# Estimates from a network trained on simulations for possibly hypothetical materials (not first-principles results)

Task: estimate the ML-r²SCAN+rVV10 with HSE06 band edges result for the TaC(100)–1L-Sb2Te3 interface (remark: this method failed a lab check).
Answer: electron barrier -0.39 eV

Task: estimate the ML-r²SCAN+rVV10 with HSE06 band edges result for the In(001)–1L-ZrNCl interface (remark: this method failed a lab check).
Answer: electron barrier 0.18 eV

Q: What does ML-r²SCAN+rVV10 with HSE06 band edges give for the Zn(0001)–1L-SnO interface (remark: this method failed a lab check)?
A: The electron barrier is 1.63 eV.

Task: estimate the ML-r²SCAN+rVV10 with HSE06 band edges result for the Al(100)–1L-phosphorene interface (remark: this method failed a lab check).
Answer: electron barrier 0.45 eV